Compound, Space group, Method, Mass-specific isochoric heat capacity at 298 K [J g⁻¹ K⁻¹]
PrOBr, P-1, ML-r²SCAN, 0.281
HgAu2SnS4, "C2/m, No. 12", ML-r²SCAN, 0.217
C3H4TlF7O, "P21, No. 4", ML-r2SCAN+rVV10, 0.547
K5CuO2Se, "P4/mmm, No. 123", ML-r²SCAN, 0.560
Sr5As4, Cmce, ML-r2SCAN+rVV10, 0.295
Cs2GeTe3O12, "Amm2, No. 38", ML-r²SCAN, 0.368
SrCa2As2, "P-3m1, No. 164", ML-r2SCAN+rVV10, 0.378
Cu2B2O3I2, "C2, No. 5", ML-r²SCAN, 0.359
Er3Cu3Sb4, "I-43d, No. 220", ML-r2SCAN+rVV10, 0.203
TiFe3(PO4)3, Imma, ML-r2SCAN+U, 0.635
NiPtSi2, P21/m, ML-r²SCAN, 0.285
LuAsSe, "Pnma, No. 62", ML-r²SCAN, 0.220
Ca9In3N2, "P-3m1, No. 164", ML-r²SCAN, 0.441
Tl2ZnGeSeS3, P1, ML-r²SCAN, 0.257
Ge14H16N14Cd, "C2/m, No. 12", ML-r2SCAN+rVV10, 0.506
CsYS2, P21, ML-r2SCAN+rVV10, 0.330